{"formula": "Cr3RhS2", "sg": "I4/mmm, #139", "xc": "ML-r²SCAN+rVV10", "wavelength (dip in reflectance) [nm]": 476}
{"formula": "ScRuHf2", "sg": "I4/mmm, #139", "xc": "ML-r²SCAN", "sunlight absorbed by an opaque piece [%]": 44.2}
{"formula": "CdGa2O4", "sg": "Fd-3m, #227", "case": "at 300 K", "xc": "ML-r²SCAN", "median free path (heat carriers) [nm]": 72}
{"formula": "LaScSe3", "sg": "Pnma", "xc": "ML-r²SCAN and r²SCAN+rVV10", "reflectance below the gap": 0.243}
{"formula": "wurtzite-stannite Cu2MnGeSe4", "xc": "ML-r²SCAN", "density [g/cm³]": 5.30}
{"formula": "Pa2GaTe", "sg": "Cmcm, #63", "xc": "ML-r²SCAN+rVV10", "predicted band gap with spin-orbit coupling [eV]": 0.00}
{"formula": "Hf2V3N5", "sg": "C2/m, #12", "xc": "ML-r²SCAN", "vibrational free energy (600 K) [meV/atom]": -35}
{"formula": "Mn8Si", "sg": "I4/mmm", "xc": "ML-r²SCAN", "size of the spin polarisation at Fermi level [%]": 2.8}
{"formula": "Cd4CoTaO8", "sg": "Cmmm, #65", "xc": "ML-r²SCAN+U", "bulk over shear modulus": 2.48}
{"formula": "Y2TiPd9", "sg": "P4/mmm", "xc": "ML-r²SCAN", "colour CIELAB (L*)": 80.7}
{"formula": "Ba2Ta2O7", "sg": "P1, #1", "xc": "ML-r²SCAN+SOC", "valence spin splitting [meV]": 1.39}
{"formula": "Ba3Ca2Al9", "sg": "Immm, #71", "xc": "ML-r²SCAN", "Debye temperature [K]": 332}
{"formula": "Sr2CuAu6As", "sg": "C2/m, #12", "xc": "ML-r²SCAN", "interband ε2 (0.75 eV)": 42.1}
{"formula": "Na2Ca2Rh3", "sg": "C2/m, #12", "xc": "ML-r²SCAN", "interband ε2 (1.25 eV)": 19.0}
{"formula": "CaLaPtSn3", "sg": "Fmmm, #69", "xc": "ML-r²SCAN", "reflectance (633 nm) [%]": 51.1}
{"formula": "Ca2MgZn2", "sg": "Immm", "xc": "ML-r²SCAN", "width of hyperbolic range [eV]": 0.000}